Estimates only: a machine-learned model predicted what each named method would give, and no value below is a calculation or measurement. Some random noise has been added.

The ML-estimated r2SCAN data give the solute segregation energy (energy with the dopant at its preferred interface site less that with it in the semiconductor) for an interstitial vanadium atom at the buried interface of ScB12-covered Si(001) (remark: an idealized interface) as -2.7 eV.
For Si containing the Cd_Si substitutional defect and substitutional Ca on the Si site as nearest neighbours, ML-estimated HSE06 gives the neutral binding energy (referenced to the two isolated neutral defects, positive if pairing is favoured) as 1.7 eV.
Note that the ML-estimated HSE06 pair binding strength (energy by which the neutral pair lies below its separate neutral constituents) for a pair of adjacent defects in Si comprising an extra Ta atom between lattice sites and Sr substituting for Si is about 2.4 eV.
Note on the amorphous La0.8Si0.2O1.6/Si(001) interface with the S-on-Si substitution (remark: an idealized interface; a learned potential made the glass): segregation energy (energy change on moving the dopant from inside the semiconductor to its most stable interface site) with ML-estimated r2SCAN is about -1.73 eV.
With the ML-estimated HSE06 functional, the pair stabilization energy (energy saved by combining two neutral defects into a neutral complex) for a complex of P on the Ge sublattice and Se on the Si sublattice at nearest-neighbour separation in SiGe, ordered as zinc blende (the real alloy is random) works out to 1.0 eV.
The ML-estimated HSE06 neutral-state binding energy for one O atom in place of a host Te atom in the first coordination shell of a vacancy left by a missing Te atom in ZnTe is 0.3 eV.
ML-estimated HSE06 predicts the neutral-state binding energy for silicon with a single vanadium interstitial sitting right next to Al substituting for Si to be 1.7 eV.
System: an extra Zr atom between lattice sites trapped by the dopant-decorated vacancy SbV in germanium; functional: ML-estimated HSE06; trapping energy (energy released when the neutral cluster binds one more neutral interstitial): 2.60 eV.
At the ML-estimated r2SCAN level, the film-substrate work of separation (including relaxation, with the impurity remaining on the surface where it is more stable) for TiN(110) (rock salt structure) covered first with 11.9 N atoms per square nanometre and then with W(110) (remark: not checked against measurements) is 2.62 J/m2.
Within the ML-estimated r2SCAN approximation, the interfacial work of separation for Nb(110) bonded to BaF2(110) (fluorite structure) with F at 0.18 monolayer coverage in between (remark: not checked against measurements) takes the value about 0.6 J/m².
With ML-estimated HSE06, the pair binding energy for one vanadium atom in an interstitial position with the H interstitial as its nearest neighbour in monoclinic HfO2 (remark: all defects neutral) is 1.4 eV.
Question: For a monovacancy with two Te substituted in its first shell in Si (Fd-3m) with an interstitial Na atom attached (remark: all defects neutral), what is the binding energy of the added interstitial in ML-estimated HSE06? Answer: 1.2 eV.
At the ML-estimated r2SCAN level, the segregation energy (energy change on moving the dopant from inside the semiconductor to its most stable interface site) for Sc at an interstitial site at the junction of amorphous Ba0.8La0.2O1.1 and Si(001) (remark: an idealized interface; a learned potential made the glass) is -1.8 eV.
